Estimates for ideal, clean interfaces

| Formula | Method | Remark | Work of separation [J/m²] |
|---|---|---|---|
| cubic Co2MnSi(111)/rhombohedral PdCoO2(0001) | ML-estimated r²SCAN+rVV10 | - | 4.76 |
| hexagonal Cr2AlC(0001)/trigonal AlPO4(0001) | ML-estimated r²SCAN+rVV10 | this method failed a lab check: work of separation | 1.89 |
| orthorhombic Y3Ge5(001)/tetragonal TiGa3(001) | ML-estimated r²SCAN+rVV10 | - | 2.18 |
| Tl(0001) on TaN-ended TaN(0001) (ε-TaN structure) | ML-estimated r²SCAN+rVV10 | this method has passed no lab check, and failed one on pairs that react | 1.16 |
| cubic SiC2N4(100)/rock-salt LiI(100) | ML-estimated r²SCAN+rVV10 | - | 0.34 |
| hexagonal Pt2Ge(10-11)/hexagonal Ti(0001) | ML-estimated r²SCAN+rVV10 | - | 4.78 |
| cubic YPt3(110)/fcc Co(100) | ML-estimated r²SCAN+rVV10 | - | 3.76 |
| P63/mmc Re(10-10) on Pbcn Mo2C(010) | ML-estimated r²SCAN+rVV10 | - | 5.22 |